A fitted model's guesses (not calculations).

ML-r2SCAN+rVV10 predicts that the (11-2) surface of Pu3MnCu3BiO16 (P-6) has a work function of 6.26 eV.
ML-r2SCAN+rVV10 predicts that Ta3SI7 (P63mc) has an electron effective mass of 1.60 m_e.
ML-r2SCAN+rVV10 gives tetragonal ZnGeAs2(100)/γ-Ca2GeO4(010) (remark: this method failed a lab check) a work of separation of 0.97 J/m².
ML-r2SCAN+rVV10 gives the CdNpI6 (001) surface (P2/c) (from the bulk band edges) an ionization potential of 6.50 eV.